# Surrogate-model predictions (not first-principles results)

We ran ML-r2SCAN+rVV10 on Li(110)/B-type pentoxide-structured Ta₂O₅(100) (remark: this method failed a lab check) and found that its adhesion work (no more than twice the surface energy of the metal) is 1.10 J/m^2.